# Properties predicted by machine learning for materials that may not exist (not simulated directly)

crystal; method; remark; result
OsSb2(010) (Pnnm) deposited on InGaAs2(112) (P-4m2) [zincblende (110)], lattice match 4; ML-r2SCAN+rVV10 with HSE06 band edges; -; hole barrier from OsSb2 into InGaAs2 -0.45 eV
Li3Sb(110) (Fm-3m) deposited on BN(0001) (P63/mmc); ML-r2SCAN+rVV10 with HSE06 band edges; -; hole barrier from Li3Sb into BN 3.22 eV
Fd-3m MgIn2S4(100) on Pnma Ca2Ge(100); ML-r2SCAN+rVV10 with HSE06 band edges; -; hole barrier from MgIn2S4 into Ca2Ge -2.34 eV
Ag2ZnSnS4(001) (I-42m) deposited on SnF4(001) (I4/mmm); ML-r2SCAN+rVV10 with HSE06 band edges; -; hole barrier from Ag2ZnSnS4 into SnF4 5.02 eV
KDyS2(10-11) (R-3m) deposited on RbLaO2(0001) (R-3m); ML-r2SCAN+rVV10 with HSE06 band edges; 4f levels left out; hole barrier from KDyS2 into RbLaO2 -1.31 eV
GaS(0001) (P63/mmc) deposited on La2O2Te(101) (I4/mmm); ML-r2SCAN+rVV10 with HSE06 band edges; -; hole barrier from GaS into La2O2Te -2.09 eV
Fd-3m C(111) on Pbcn CaNb2O6(100); ML-r2SCAN+rVV10 with HSE06 band edges; -; hole barrier from C into CaNb2O6 -1.14 eV
ErAuSn(110) (F-43m) deposited on Si(100) (Fd-3m), lattice match 3; ML-r2SCAN+rVV10 with HSE06 band edges; 4f levels left out; hole barrier from ErAuSn into Si 0.64 eV
Bi2MgO6(100) (P42/mnm) deposited on SiO2(110) (I-42d), lattice match 2; ML-r2SCAN+rVV10 with HSE06 band edges; -; hole barrier from Bi2MgO6 into SiO2 0.75 eV
TcP3(100) (Pnma) deposited on Ga2O3(100) (C2/m); ML-r2SCAN+rVV10 with HSE06 band edges; -; hole barrier from TcP3 into Ga2O3 2.61 eV
I41/a ZrGeO4(001) on I-42d ZnCN2(100); ML-r2SCAN+rVV10 with HSE06 band edges; -; hole barrier from ZrGeO4 into ZnCN2 -1.64 eV
P42/mnm SnO2(100) on F-43m InP(100); ML-r2SCAN+rVV10 with HSE06 band edges; -; hole barrier from SnO2 into InP -2.58 eV